# Output of a DFT surrogate for known or invented materials

| crystal | space group | case | theory | result |
|---|---|---|---|---|
| PbN₄H₈F₂ | #12 | - | ML-r²SCAN+rVV10 | phonon free energy at 50 K 207 meV/atom |
| LaZrAs2 | R-3m | - | ML-r²SCAN | √⟨v_F²⟩ 6.2 ×10⁵ m/s |
| SrPuO3 | Cmcm | neutral Sr vacancy, Sr-rich | ML-r²SCAN | change in net magnetic moment -1.4 μ_B |
| Sr₂Cu₃ | #64 | - | ML-r²SCAN | imaginary part of the relative permittivity at 633 nm 10 |
| MnIn₂Br₄ | #225 | - | ML-r²SCAN+U+rVV10 | separation of the two highest valence bands in the VBM spin channel 0.02 eV |
| thorium(IV) phosphide | #220 | - | ML-r²SCAN+rVV10 and r²SCAN | polaronic electron mass 0.29 mₑ |
| Ba₃Ta₄Si₄ | #8 | - | ML-r²SCAN | imaginary part of the interband dielectric function at 0.5 eV 30 |
| Sc₃V₂B₆ | #65 | - | ML-r²SCAN | formation energy E_f calculated with spin–orbit coupling (SOC) -0.7 eV atom⁻¹ |